## amorphous Sb23As4Te57S16
ML-r²SCAN with HSE06's shift results
remark: a learned potential made the glass; this method failed a lab check
estimated Tauc gap: 0.7 eV

## K₂ReO₃ (P321, trigonal)
ML-r²SCAN+rVV10 results
remark: without LO-TO splitting
ω_max(Γ): 896 cm⁻¹

## NiOs/a-ZrO₂ gate stack
ML-r²SCAN results
remark: a learned potential made the glass; this method failed a lab check
effective work function of the metal on the dielectric: 4.5 eV

## SrNb2O6 (P-31m), (10-11) surface, from the bulk band edges
ML-HSE results
ionization energy: 8.4 eV

## ZnInO₃(101̄4) slab (R3̄, rhombohedral)
ML-r²SCAN results
ionization energy: 6.4 eV

## Mg2ThS4 (Pc), Th vacancy
ML-r²SCAN+rVV10 with HSE06 band edges results
remark: further charges may be stable
transition level ε(−/0) measured from the VBM: 1.2 eV

## AgTaO₃/KSbO₃ interface, strained to YInO₃ (001)
an ML model of a dielectric-dependent hybrid+SOC results
remark: this method failed a lab check
valence band offset ΔE_v (positive if lower in KSbO₃): 0.7 eV

## LiHf₃N₄ (Pm3̄m, cubic)
ML-r²SCAN, quasi-harmonic to first order results
mean linear thermal expansion coefficient at room temperature from r2SCAN: 7 10⁻⁶/K

## Pr₂MoC₂(100) slab (P4₂/mnm, tetragonal)
ML-RPBE results
adsorption energy of atomic hydrogen at the GGA-RPBE level: -0.9 eV

## amorphous Hf94W6 oxide
ML-r²SCAN with HSE06's shift results
remark: a learned potential made the glass; this method failed a lab check
estimated Tauc gap: 4.5 eV

## Bi₀.₂₇Sr₀.₂₅Al₀.₂₅Sc₀.₂₃O₁.₃₈ glass
ML-r²SCAN+rVV10 results
remark: a learned potential made the glass
mass density ρ_m: 5.3 g/cm3

## ZnCo4S5 (I-4m2)
ML-r²SCAN results
incompressibility: 76 GPa

## Co₇ZnB₄ (Pmm2, orthorhombic)
ML-r²SCAN results
plasma frequency ω_p: 2.5 eV

## non-crystalline Co₀.₇₂P₀.₂₁Ta₀.₀₇
ML-r²SCAN results
remark: a learned potential made the glass
energy of formation ΔE_f: -0.2 eV/atom

## CaAg₂Au (Cmcm, orthorhombic), Au–Ca antisite pair, charge: 0
ML-r²SCAN results
site-exchange energy for two neighboring atoms: 1.6 eV

## amorphous Al74Y16As10 oxide
ML-r²SCAN results
remark: a learned potential made the glass
per-atom formation energy: -3.1 eV/atom

## AgSnO(AsO4) (C2/c), Ca on Ag's site
ML-HSE results
remark: further charges may be stable
transition level ε(0/+) measured from the VBM: 2.3 eV

## Ba₂Sc₁₂Ti₉WO₄₁ (P1̄, triclinic)
ML-r²SCAN+U results
ε(0): 31

## CoAlSn (P4/nmm, tetragonal)
ML-r²SCAN results
plasma frequency ω_p: 4.3 eV

## Hg₂YPt₃ (Cmmm, orthorhombic)
ML-r²SCAN results
incompressibility: 139 GPa

## ZrMnO4 (P1)
ML-r²SCAN results
high-frequency dielectric constant: 6.8

## Rh (P6₃/mmc, hexagonal), isolated Mn solute atom
ML-r²SCAN results
solution energy relative to the elemental solute: -0.9 eV

## Cmcm HfGe2(010) on Pnnm PtGe2(101)
ML-r²SCAN+rVV10 results
remark: this method failed a lab check
interface separation energy: 2.6 J/m2

## Ba0.5Pb0.5TiO3/Ba0.5Pb0.5Hf0.75Sn0.25O3 on KSbO3(001)
an ML model of a dielectric-dependent hybrid+SOC results
remark: this method failed a lab check
conduction band offset ΔE_c (positive if lower in Ba₀.₅Pb₀.₅TiO₃): 1.1 eV